Calculated results with some random noise added

Calculations on the Sn interstitial in charge state +2 in germanium with approximate r2SCAN yield a migration enthalpy (in all three dimensions) of 1.21 eV.

With approximate HSE06, we obtain for O substituting C and migrating via a C vacancy in the 0 charge state in 4H-SiC a diffusion barrier (within the (0 0 1) plane) of 3.17 eV.

Calculations on Sn_Al bound to a nearest-neighbour Al vacancy in charge state -2 in Al2O3 [C2/m] (θ-phase) with approximate r2SCAN (remark: The r2SCAN search in the smaller supercell gave a path whose top lies 0.3 eV above this path's highest saddle in that same cell) yield a kinetic barrier to long-range diffusion (along [0 1 0]) of 2.99 eV.

Calculations on interstitial Cr atoms carrying total charge +2 in cubic BN (unpaired electrons: 2) with approximate r2SCAN yield an energy barrier for diffusion (excluding formation) (in all three dimensions) of 1.74 eV.

Calculations on O-site S with an adjacent O vacancy with charge 0 in Ga2O3 (β-phase) with approximate r2SCAN yield a hopping barrier for long-range diffusion (along [0 1 0]) of 3.88 eV.

Calculations on the +5 state of P_int in Y2O3 (bixbyite) with approximate r2SCAN (remark: r2SCAN's barrier changed by -0.50 eV from the smaller supercell to the larger, so it may not be converged in the cell's size) yield an energy barrier for diffusion (excluding formation) (in all three dimensions) of 3.1 eV.

With approximate HSE06, we obtain for interstitial B in the +3 charge state in wurtzite GaN a migration barrier (within the (0 0 1) plane) of 1.52 eV.

Calculations on Ag on interstitial sites, q = +1 in diamond with approximate HSE06 yield a migration enthalpy (in all three dimensions) of 3.61 eV.